InAs0.1875P0.8125/Hg0.5Cd0.5S0.625Se0.375 on InP(001) / ML-HSE06 with spin–orbit coupling / predicted bandgap of the first layer: 1.19 eV